cubic CeAu2Te (Fm-3m, No. 225) / ML-r2SCAN / reflectivity (633 nm) 51 %
InSbTi2Te6 (P2) / ML-r²SCAN+rVV10 / energy of cohesion 3.6 eV/atom
triclinic RbSeS4 (P-1, No. 2) / ML-HSE06 / electronic contribution to the polarizability 22 Å³ per formula unit
orthorhombic CaSrO(VO4) (P212121, No. 19) / ML-r2SCAN / r2SCAN band gap before spin-orbit correction 2.3 eV
orthorhombic Rb2LaCl5 (Pnma, No. 62) / ML-HSE06 / sub-bandgap reflectance 0.062
MnCu2Ni (Pm-3m) / ML-r2SCAN / widest phononic band gap 2 cm^-1
tetragonal Zn2BeSiTe4 (I-42m, No. 121) / ML-r²SCAN+rVV10 / hydrostatic pressure coefficient of the energy gap -28 meV/GPa
monoclinic BiGaHfF6 (C2, No. 5) / ML-r²SCAN with spin–orbit coupling / SOC-corrected r2SCAN band gap 2.8 eV
monoclinic CoV2O6 (C2/m, No. 12) / ML-r²SCAN+U / atomic volume 11 Å³ per atom
triclinic Ba6Si2O11 (P1, No. 1) / ML-HSE06 / predicted minimum direct band gap 5.0 eV
Y6ZrBeCo2Au2 (P21/c) / ML-r2SCAN / atomic volume 23 Å³ per atom
tetragonal ScFe2Co2 (I4/mmm, No. 139) / ML-r2SCAN / current spin polarisation P 62 %
monoclinic Nb6Co5O (C2/m, No. 12) / ML-r2SCAN / absorption cross section per unit volume of a small sphere in water from 700 to 1350 nm 3.5 μm²/μm³
tetragonal Ni2PtGe (I4/mcm, No. 140) / ML-r2SCAN / localised surface plasmon Q factor (−ε1/ε2) for 633 nm light 0.2
orthorhombic ZnInTe (Pnma, No. 62) / ML-r2SCAN / real relative permittivity (n² − k²) at 633 nm 7
La2RuCu3Mg4 (Cmmm) / ML-r2SCAN / lowest-energy plasmon 12 eV
monoclinic SrCdP3O2N5 (P21/c, No. 14) / ML-r2SCAN / electron-polaron binding energy Eb 123 meV
rhombohedral SrRh2Al (R-3m, No. 166) / ML-r2SCAN / reflectivity (650 nm) 59 %
cubic Y3Ti3Mn2O12 (Ia-3d, No. 230) / ML-r²SCAN+U / energy of the lowest non-ferromagnetic order relative to the ferromagnetic state 1 meV per magnetic atom
ZrGePd2 (P4/mmm) / ML-r2SCAN / ρλ figure of merit along the worst transport axis 15 ×10⁻¹⁶ Ω m²
CaGaTiO4 (P4122) / ML-r²SCAN+U / hole effective mass along c 9 m_e
monoclinic Ca2Ge2Rh (C2/c, No. 15) / ML-r2SCAN / energy of cohesion 4.2 eV/atom
monoclinic BaMn3ZnGa2Rh3 (Cm, No. 8) / ML-r2SCAN / ε″ (interband, 2 eV) 18
BaAg(SO3)2 (C2/c) / ML-r2SCAN / vibrational free energy at 1000 K -261 meV per atom